Surrogate-model predictions

formula, method, remark, work of separation [J/m²]
SnF4 (001) covered by Bi2TeO5 (100), ML-r2SCAN+rVV10, -, 0.26
Ti3Al (10-10) covered by Mo2B (101), ML-r2SCAN+rVV10, -, 4.84
RbErS2 (10-14) covered by InGaAs2 (100) [zincblende (110)], ML-r2SCAN+rVV10, -, 0.56
TiAl(101) on HfC(001) (rock salt structure), ML-r2SCAN+rVV10, "this method has passed no lab check, and failed one on pairs that react", 2.5